* rhombohedral Al$_{2}$O$_{3}$(01-12) covered by cubic TiN(100), coincidence cell 2: ML-r2SCAN+rVV10 with HSE06 band edges (remark: this method failed a lab check) electron barrier 3.39 eV
* cubic NaCl(100) covered by cubic Pt(110): ML-r2SCAN+rVV10 with HSE06 band edges (remark: this method failed a lab check) electron barrier 2.78 eV
* Cmc21 MoP2(021) on Cmcm La3TaO7(001): ML-r2SCAN+rVV10 with HSE06 band edges (remark: this method failed a lab check) electron barrier 1.91 eV
* cubic CaO(100) covered by cubic Nb$_{3}$Sn(110): ML-r2SCAN+rVV10 with HSE06 band edges (remark: this method failed a lab check) electron barrier 1.17 eV
* Fddd TiGe2(010) on Fm-3m CrN(100): ML-r2SCAN+rVV10 with HSE06 band edges (remark: this method failed a lab check) electron barrier 0.51 eV
* P63/mmc C(0001) on P-4m2 AlInP2(001) [zincblende (100)]: ML-r2SCAN+rVV10 with HSE06 band edges (remark: this method failed a lab check) electron barrier 1.77 eV
* monoclinic Ga$_{2}$O$_{3}$(100) covered by tetragonal Y$_{2}$BiO$_{2}$(103): ML-r2SCAN+rVV10 with HSE06 band edges (remark: this method failed a lab check) electron barrier 0.03 eV
* Pm-3m PdCu3(110) on P-3m1 HfS2(0001): ML-r2SCAN+rVV10 with HSE06 band edges (remark: this method failed a lab check) electron barrier 0.25 eV
* orthorhombic BiCuS$_{2}$(001) covered by hexagonal V$_{2}$AlC(0001): ML-r2SCAN+rVV10 with HSE06 band edges (remark: this method failed a lab check) electron barrier 0.14 eV
* tetragonal CaGeN$_{2}$(110) covered by cubic Sr$_{3}$SnO(110): ML-r2SCAN+rVV10 with HSE06 band edges (remark: this method failed a lab check) electron barrier 1.92 eV
* cubic TiCoSb(110) covered by orthorhombic CrB(010): ML-r2SCAN+rVV10 with HSE06 band edges (remark: this method failed a lab check) electron barrier 0.59 eV
* cubic CaO(100) covered by tetragonal Nb$_{5}$Si$_{3}$(110): ML-r2SCAN+rVV10 with HSE06 band edges (remark: this method failed a lab check) electron barrier 1.18 eV
* cubic C(111) covered by hexagonal Hf$_{5}$Ge$_{3}$(10-10): ML-r2SCAN+rVV10 with HSE06 band edges (remark: this method failed a lab check) electron barrier 4.25 eV
* Fd-3m MgCu2(100) on R-3m Bi2Se3(0001), fit 2: ML-r2SCAN+rVV10 with HSE06 band edges (remark: this method failed a lab check) electron barrier -0.71 eV
* trigonal SrSb$_{2}$O$_{6}$(11-20) covered by cubic GdSb(100): ML-r2SCAN+rVV10 with HSE06 band edges (remark: this method failed a lab check; 4f levels left out) electron barrier 0.72 eV
* cubic Li$_{3}$Sb(110) covered by hexagonal YGa$_{2}$(0001), coincidence cell 3: ML-r2SCAN+rVV10 with HSE06 band edges (remark: this method failed a lab check) electron barrier 0.37 eV
* P63/mcm Y5Ge3(0001) on F-43m ZnSe(110): ML-r2SCAN+rVV10 with HSE06 band edges (remark: this method failed a lab check) electron barrier 0.52 eV
* orthorhombic BaZnF$_{4}$(010) covered by cubic MgAu(100): ML-r2SCAN+rVV10 with HSE06 band edges (remark: this method failed a lab check) electron barrier 0.49 eV
* orthorhombic Bi$_{2}$S$_{3}$(100) covered by cubic RhSi(110): ML-r2SCAN+rVV10 with HSE06 band edges (remark: this method failed a lab check) electron barrier -0.06 eV
* rhombohedral In$_{6}$WO$_{12}$(12-3-1) covered by hexagonal TaSi$_{2}$(0001): ML-r2SCAN+rVV10 with HSE06 band edges (remark: this method failed a lab check) electron barrier 0.09 eV
* cubic SrTiO$_{3}$(100) covered by orthorhombic Ni$_{2}$Si(100): ML-r2SCAN+rVV10 with HSE06 band edges (remark: this method failed a lab check) electron barrier 0.41 eV
* Im-3m Nb(110) on Aea2 Si2CN4(100): ML-r2SCAN+rVV10 with HSE06 band edges (remark: this method failed a lab check) electron barrier 2.80 eV
* monoclinic BaO$_{2}$H$_{2}$(10-1) covered by tetragonal NbGa$_{3}$(101): ML-r2SCAN+rVV10 with HSE06 band edges (remark: this method failed a lab check) electron barrier 2.33 eV
* orthorhombic InSbS$_{3}$(001) covered by hexagonal WB$_{2}$(0001): ML-r2SCAN+rVV10 with HSE06 band edges (remark: this method failed a lab check) electron barrier 0.59 eV